{"compound": "CuZn3RbI3Cl6", "space_group": "#12", "method": "ML-r2SCAN+rVV10 and r2SCAN", "strongest infrared line wavenumber [cm⁻¹]": 266}